Estimates, from a fitted model

ML-estimated shear modulus [GPa]
Li₀.₉₇Rb₀.₀₃KO 19.0
Te₃Mn₂Zn₃Se₂ 19.6
Sr₀.₁Zn₀.₉SiN₂ 108
AlSiMo 123
Sr₂ZnMn (Fm3̄m) 10.0
Ni0.1Be0.9 114
SmFe₃.₇Au₈.₃ 37.1
K₃Ba₅Nb₂F₂₃ 19.0
TaW₂ 115
Cr0.7Fe0.3SO4 44.3
Sc₃Si₄Os 81
GaAsH4Se6 (Pbca) 8.3
copper(II) gallate 70
zinc fluorogermanate 31.5
Ca₄NiSeO₄ 49.2
Mo₂AlSi₂ 121
cobalt thiogallate 24.4
CoB₄Tm 161
Fe₂CS 65
Ba₀.₉₂Ni₄Sn₁.₉₈Sb₁₀.₀₂ 42.1
Bi₂GaIr₅ 52
NdZn3 (Fm-3m) 35.9
hafnium(II) bromide 20.7
Pd₂Zr₃ 35.4
RbBaF₃ 17.4
TiCdBi₂Co₂ 40.2
Ni4Sb5.73Sn6.27 42.8
Ti₃.₉Nb₀.₁Ni₂C 86
Ti₂IrS 79
Ni₆Pb₅ 32.6
Zr₅Ge₂C₃ 108
Pr0.15La0.85 14.5